BaAg2SnGe2 (P-3m1) / ML-r2SCAN+rVV10 / reflectance (550 nm) 55.9 %
Mg4Zr3Ge (Pm) / ML-r²SCAN / states at Fermi level with spin-orbit coupling 0.572 per eV per atom
C7H8RbNO3 (P21/c) / ML-r2SCAN+rVV10 / hole mass (along c) 7.8 m_e
Mg10Ni3O16 (C2/m) / ML-HSE / volume 9.67 Å³/atom